Output of a DFT surrogate for real and hypothetical materials

amorphous Ge₁₈.₃Y₁₁.₃Hf₅.₆O₆₄.₈ by ML-r²SCAN+rVV10 (remark: a learned potential made the glass) => density 5.50 g/cm³
amorphous N67Mo20B13 by ML-r²SCAN (remark: a learned potential made the glass) => density 4.95 g/cm³
FeBP glass (atomic ratio Fe:B:P = 79:6:15) by ML-r²SCAN (remark: a learned potential made the glass) => density 7.15 g/cm³
amorphous Sn₁₁.₅Nb₈.₉Ge₈Te₃.₅O₆₈.₂ by ML-r²SCAN+rVV10 (remark: a learned potential made the glass) => density 5.16 g/cm³